MgSc₃Ag₂AuO₇ (#2), (001)-oriented surface, from the bulk band edges / ML-HSE / ionization potential (IP): 4.8 eV
crystalline W₃Os–amorphous SiO₂ interface / ML-r²SCAN (remark: a learned potential made the glass; this method failed a lab check) / Φm,eff: 4.5 eV
MgAl₂Se₄ spinel / ML-r²SCAN (remark: without LO-TO splitting) / highest phonon wavenumber at q = 0 (without LO–TO splitting): 366 cm-1
a-Sn₀.₄₉Zn₀.₂₅Ge₀.₁₆Ga₀.₁O₁.₇ / ML-r2SCAN+rVV10 (remark: a learned potential made the glass) / Young's modulus (Y): 111 GPa
ZnBiAs (#1) / ML-r2SCAN+rVV10 / modulus of rigidity: 18 GPa
Ti₂Nb₄TlInAu₄ (#65) / ML-r²SCAN / modulus of rigidity: 39 GPa
Ra4OBr6 (P63mc) / ML-r2SCAN and r2SCAN+rVV10 / ε∞: 3.2
a-Ga₀.₃₉Ge₀.₁₄Se₀.₄₇ / ML-r2SCAN+rVV10 (remark: a learned potential made the glass) / Young's modulus (Y): 49 GPa